Machine-learning estimates, not calculations

According to estimated HSE, Na_Sr–As_O in tetragonal strontium titanium oxide has a binding energy ((As_O–Na_Sr)•• from As_O••• + Na_Sr′, positive if bound) of 0.56 eV.
At the surrogate HSE level, Nb on C's site next to Sn on C's site in C in Fd-3m (remark: shallow levels aren't counted) shows a (−/0) thermodynamic transition level above the valence band edge of 3.92 eV.
According to ML-predicted HSE, F_As–C_As in zincblende gallium(III) arsenide in No. 216 has a binding energy (EF at midgap, positive if bound) of 0.63 eV.
According to surrogate HSE, Naᵢ–V_N in β-silicon nitride has a binding energy (neutral pair from neutral constituents, positive if bound) of 4.2 eV.
At the ML-predicted HSE level, Fe interstitial migration in cuprite dicopper oxide (+2 charge state) shows a migration barrier of 0.66 eV.
According to ML-HSE, Cr interstitial migration in α-quartz silicon dioxide (+3 charge state) has a migration barrier of 0.46 eV.
At the estimated r²SCAN level, Pd interstitial migration in wurtzite beryllia (neutral) shows a migration barrier of 0.75 eV.
According to ML-HSE, Nᵢ–S_O in monoclinic zirconium oxide in No. 14 (remark: shallow levels aren't counted) has a (−/+) thermodynamic transition level above the valence band edge of 2.85 eV.